Properties predicted by machine learning for materials that may not exist (not simulated directly)

We ran ML-DFT-r2SCAN on Rb<sub>2</sub>H<sub>2</sub>Te in C2/c and found that its estimated min. direct gap (incl. SOC) is 3.32 eV.

When perite PbBiO<sub>2</sub>Cl is calculated with ML-DFT-r2SCAN, the estimated min. direct gap (incl. SOC) is 2.46 eV.

We ran ML-r2SCAN+rVV10 on Rb<sub>2</sub>ZnSnSe<sub>4</sub> in I-42m and found that its estimated min. direct gap (incl. SOC) is 2.15 eV.

We ran ML-r2SCAN+rVV10 on LaAgSeS in R-3m and found that its estimated min. direct gap (incl. SOC) is 1.97 eV.

We ran ML-r2SCAN+rVV10 on AgAlSeS in P1 and found that its estimated min. direct gap (incl. SOC) is 2.16 eV.

We ran ML-r2SCAN+rVV10 on BaSrAs<sub>4</sub>F<sub>24</sub> in Pna2<sub>1</sub> and found that its estimated min. direct gap (incl. SOC) is 6.31 eV.

When CuPtRhSe<sub>4</sub> in Imma is calculated with ML-DFT-r2SCAN, the estimated min. direct gap (incl. SOC) is 0.53 eV.

We ran ML-DFT-HSE06 on Rb<sub>4</sub>Sn<sub>2</sub>As<sub>2</sub>H<sub>3</sub> in P1 and found that its estimated min. direct gap (incl. SOC) is 1.69 eV.